# Estimates from a network trained on simulations for known or invented materials (not simulated directly)

When the neutral point defect V(La) in La2Pd2Al (space group Fdd2) (La-rich chemical potentials) is calculated with ML-DFT (r2SCAN), the defect formation energy is 2.38 eV.